an ML model of the study of a defect (r2SCAN, against HSE06's band edges, with one trapped carrier's self-interaction removed) gives Agᵢ in rhombohedral BeTiO₃ (space group R3̄, no. 148) (remark: further charges may be stable) a mid-gap defect formation energy in the most favourable chemical-potential limit of 4.60 eV.

ML-r2SCAN+U predicts that monoclinic CrP₃O₉ (space group C2/c, no. 15) has a hole eff. mass of 10.8 m_0.

ML-r2SCAN on a learned potential's paths predicts that interstitial selenium (Seᵢ) diffusion in cubic CdCo₃NiPSe₅ (space group P4̄3m, no. 215) (path: the easiest) has a migration energy of 0.48 eV.

an ML model of the study of a defect (r2SCAN, against HSE06's band edges) gives Pb on Bi's site in SrBi2Ta2O9 (space group Cmc21) (remark: further charges may be stable) a mid-gap defect formation energy in the most favourable chemical-potential limit of 0.34 eV.

ML-r2SCAN gives Mg3Ga3Ni16SnGe (space group Imm2) an estimated band gap of 0.00 eV.

ML-r2SCAN predicts that NaIn2PdAu (space group Pmmm) has an intraband plasma frequency of 5.80 eV.

ML-r2SCAN gives Lu2Co2Al (space group Immm) a formation enthalpy of -0.32 eV/atom.

ML-r2SCAN with HSE06 band edges predicts that Si(111) contacted by Nb₃Ga, with Bi segregated at the interface (remark: this method failed a lab check) has an n-type Schottky barrier height of 0.30 eV.

ML-r2SCAN predicts that tetragonal HfCo₄Si₂ (space group P4₂/mnm, no. 136) has an intraband plasma frequency of 3.15 eV.

ML-r2SCAN predicts that the (221) surface of VSi3 (space group Pm-3n) has an E_vac − E_F of 4.48 eV.

ML-HSE06 + SOC predicts that the interface of MgS with ZnSe₁₋ₓTeₓ (x = 0.1875) on a (001) AlP substrate (remark: this method failed a lab check) has a valence-band offset (first layer minus the second layer) of -2.08 eV.

ML-HSE06 + SOC predicts that the interface of Si₁₋ₓGeₓ (x = 0.125) with Si₁₋ₓGeₓ (x = 0.46875) on a (110) Si₀.₈₇₅Ge₀.₁₂₅ substrate (remark: this method failed a lab check) has a conduction-band offset (second layer minus the first layer) of 0.11 eV.

ML-r2SCAN+rVV10 gives Cs3Er6In4AgBi2Se20 (space group C2/m) a rigidity modulus of 16.7 GPa.

ML-r2SCAN+rVV10 with HSE06 band edges predicts that Se vacancy in MgHgZn2Se4 (space group I-42m) (in the growth that favours it most) (remark: further charges may be stable) has an energy of defect formation with the Fermi level at the gap centre of 1.95 eV.

ML-r2SCAN gives cubic La₂Sc₉Au₃C₇ (space group Pm3̄m, no. 221) a formation enthalpy of -0.60 eV/atom.

ML-r2SCAN predicts that orthorhombic CaPa₂MoO₈ (space group Cmmm, no. 65) has a formation enthalpy of -3.27 eV/atom.

ML-r2SCAN with HSE06's shift gives amorphous Zr77Al14Y9 oxide (remark: a learned potential made the glass; this method failed a lab check) an estimated Tauc gap of 5.19 eV.

an ML model of a dielectric-dependent hybrid + SOC predicts that the interface of KₓNa₁₋ₓNbO₃ (x = 0.5) with PbZrO₃ on a (001) PbZr₀.₇₅Sn₀.₂₅O₃ substrate (remark: this method failed a lab check) has a conduction-band offset (second layer minus the first layer) of 1.24 eV.

ML-RPBE predicts that the hexagonal LaBi₅(101̄0) surface (space group P6/mmm, no. 191) has a DFT-RPBE adsorption energy E_ads of H of 0.27 eV.

ML-r2SCAN+rVV10 gives the orthorhombic Ag₂SiTeS₂(010) surface (space group Cmc2₁, no. 36) an ionization energy of 5.60 eV.

ML-r2SCAN predicts that hexagonal TiAlZn₄ (space group P6/mmm, no. 191) has an intraband plasma frequency of 4.77 eV.

ML-r2SCAN predicts that a dilute Mo impurity in beta-W has an enthalpy of solution from the pure element of 0.04 eV.

ML-r2SCAN gives the orthorhombic RhNa₂Co₃(010) surface (space group Ccce, no. 68) a r²SCAN adsorption energy of H of -0.26 eV.

ML-r2SCAN gives tetragonal Ta₇Zn₂Pd₂Pt (space group P4̄2₁c, no. 114) an estimated band gap of 0.00 eV.